# Machine-learning estimates for real and hypothetical materials

According to ML-HSE06 hybrid DFT, SSc3Te2 [Immm, No. 71] has an estimated bandgap energy of 0.00 eV. At the ML-r2SCAN+rVV10 with HSE06 band edges level, 1L h-BN/rhodium ditelluride (remark: this method failed a lab check) shows a ΦBn of 3.83 eV. At the ML-r2SCAN with HSE06 band edges level, Ga on Be's site in AgBe2GaS4 [I-42m] (remark: further charges may be stable) shows a (1+/0) defect level above the top of the valence band of 2.98 eV. According to an ML model of a dielectric-dependent hybrid + SOC, the LaxY1−xScO3 (x = 0.5)/bismuth scandate heterojunction, pseudomorphic on KTaO3(001) (remark: this method failed a lab check) has a valence band lineup (La0.5Y0.5ScO3 measured from BiScO3) of -0.95 eV. According to ML-r2SCAN+rVV10, two-layer Hg3AsSe4I (remark: this method failed a lab check) has a reversible work of separation per unit interface area of 0.314 J m⁻². At the ML-r2SCAN meta-GGA level, the largely disordered LaSc/amorphous zirconia interface, with 2 interfacial O atoms per nm² (remark: a learned potential made the glass; this method failed a lab check) shows a gate electrode EWF of 3.45 eV. According to ML-r2SCAN meta-GGA, a-Ge0.9Sc0.1O1.49N0.31 (remark: a learned potential made the glass) has a formation energy of -1.92 eV per atom. According to ML-r2SCAN meta-GGA, Pd8SnSi2 [C2/m] has an estimated bandgap energy of 0.00 eV.